| Crystal | Symmetry | Method | Static relative permittivity |
|---|---|---|---|
| Al6ZnCd2Te8S4 | P-421c | ML-r2SCAN meta-GGA | 9 |
| Y3ScO6 | Cmc21 | ML-r2SCAN meta-GGA | 16 |